Estimated by a model fitted to DFT

ML-estimated r²SCAN+rVV10 gives Ta2N(0001) (P-31m) with a Bi(01-12) (R-3m) overlayer an ideal work of separation of 2.93 J/m2.
ML-estimated r²SCAN+rVV10 gives ZnSnO3(11-20) (R3c) with a FeNi(001) (P4/mmm) overlayer (remark: this method failed a lab check: work of separation) an ideal work of separation of 3.17 J/m2.
ML-estimated r²SCAN+rVV10 gives the interface between Al(111) and N-terminated tungsten carbide-structured TaN(10−12) (remark: this method has passed no lab check, and failed one on pairs that react) an ideal work of separation of 2.53 J/m2.
ML-estimated r²SCAN+rVV10 predicts that NaO(10-10) (P-62m) with a Sc3InN(110) (Pm-3m) overlayer (remark: this method failed a lab check: work of separation) has an ideal work of separation of 5.12 J/m2.
ML-estimated r²SCAN+rVV10 gives PdGa(100) (P213) with a HoHg(100) (Pm-3m) overlayer an ideal work of separation of 2.87 J/m2.
ML-estimated r²SCAN+rVV10 predicts that F-43m BeS(110) on Imma Zn2SnO4(010) [spinel (110)] has an ideal work of separation of 1.67 J/m2.
ML-estimated r²SCAN+rVV10 gives CoGe(100) (C2/m) with a HfSi2(001) (Cmcm) overlayer an ideal work of separation of 3.04 J/m2.
ML-estimated r²SCAN+rVV10 gives Ca2GeO4(100) (Pnma) with a CdUO4(010) (Cmmm) overlayer an ideal work of separation of 0.55 J/m2.
ML-estimated r²SCAN+rVV10 gives Rb2PbCl6(110) (Fm-3m) with a MgSc2S4(110) (Fd-3m) overlayer an ideal work of separation of 0.4 J/m2.
ML-estimated r²SCAN+rVV10 gives WS2(0001) (P63/mmc) with a TiIr3(100) (Pm-3m) overlayer (remark: this method failed a lab check: work of separation) an ideal work of separation of 1.78 J/m2.
ML-estimated r²SCAN+rVV10 predicts that LaRh2(110) (Fd-3m) with a Ti2GaN(0001) (P63/mmc) overlayer has an ideal work of separation of 4.26 J/m2.
ML-estimated r²SCAN+rVV10 predicts that TiGe2(010) (Fddd) with a Ni3Ge(110) (Pm-3m) overlayer has an ideal work of separation of 3.78 J/m2.
ML-estimated r²SCAN+rVV10 predicts that P-31c Ti3O(0001) on Fm-3m KCl(100) (remark: this method failed a lab check: work of separation) has an ideal work of separation of 0.56 J/m2.
ML-estimated r²SCAN+rVV10 gives Cd(10-10) (P63/mmc) with an YSi2(10-10) (P6/mmm) overlayer an ideal work of separation of 1.25 J/m2.
ML-estimated r²SCAN+rVV10 gives NdS(100) (Fm-3m) with a Hf5Si3(0001) (P63/mcm) overlayer an ideal work of separation of 1.88 J/m2.
ML-estimated r²SCAN+rVV10 predicts that BaMg2Bi2(10-11) (P-3m1) with a Sm2O2Se(01-11) (P-3m1) overlayer has an ideal work of separation of 0.64 J/m2.
ML-estimated r²SCAN+rVV10 gives K(110) on Nb-ended NbB2(0001) (aluminium diboride structure) (remark: this method has passed no lab check, and failed one on pairs that react) an ideal work of separation of 0.77 J/m2.
ML-estimated r²SCAN+rVV10 predicts that Ti(0001) on Ru-ended RuSi(111) (caesium chloride structure) (remark: this method has passed no lab check, and failed one on pairs that react) has an ideal work of separation of 5.08 J/m2.
ML-estimated r²SCAN+rVV10 gives VH2(111) (Fm-3m) with a TiAlN2(001) (P4/mmm) [rock salt (100)] overlayer an ideal work of separation of 2.12 J/m2.
ML-estimated r²SCAN+rVV10 predicts that Im-3m Li(100) on Cmcm YGe(010) has an ideal work of separation of 1.55 J/m2.
ML-estimated r²SCAN+rVV10 gives P21/c Co2Al9(101) on I41/amd Sn(110) an ideal work of separation of 2.02 J/m2.
ML-estimated r²SCAN+rVV10 predicts that the interface between Sn(100) and YVO4(110) (remark: this method failed a lab check: a work of adhesion's change between two substrates) has an ideal work of separation of 0.44 J/m2.
ML-estimated r²SCAN+rVV10 predicts that PbCl2(001) (Pnma) with a TiS2(0001) (P-3m1) overlayer has an ideal work of separation of 0.29 J/m2.
ML-estimated r²SCAN+rVV10 predicts that Cmcm TaB(001) on I4/mcm Zr2Ni(110) has an ideal work of separation of 4.74 J/m2.
ML-estimated r²SCAN+rVV10 gives Ar(111) (Fm-3m) with a ZnS(111)B (F-43m) overlayer an ideal work of separation of 0.13 J/m2.
ML-estimated r²SCAN+rVV10 gives Mg2PN3(100) (Cmc21) with a LiPb(10-11) (R-3m) overlayer (remark: this method failed a lab check: work of separation) an ideal work of separation of 1.55 J/m2.
ML-estimated r²SCAN+rVV10 gives Cu3Au(100) (Pm-3m) with a LaS(100) (Fm-3m) overlayer an ideal work of separation of 1.76 J/m2.
ML-estimated r²SCAN+rVV10 gives MgO(100) (Fm-3m) with a ThN(100) (Fm-3m) overlayer (remark: this method failed a lab check: work of separation) an ideal work of separation of 0.62 J/m2.
ML-estimated r²SCAN+rVV10 gives the interface between Ta(110) and IrO2(100) (remark: this method has passed no lab check, and failed one on pairs that react) an ideal work of separation of 5.5 J/m2.
ML-estimated r²SCAN+rVV10 predicts that ScVO4(101) (I41/amd) with a NbP(103) (I41md) overlayer (remark: this method failed a lab check: work of separation) has an ideal work of separation of 0.69 J/m2.
ML-estimated r²SCAN+rVV10 predicts that Fm-3m Cu(111) on Pa-3 MgSe2(100) (remark: this method failed a lab check: work of separation) has an ideal work of separation of 1.07 J/m2.
ML-estimated r²SCAN+rVV10 predicts that GaSe(0001) (P-6m2) with a KCl(100) (Fm-3m) overlayer has an ideal work of separation of 0.2 J/m2.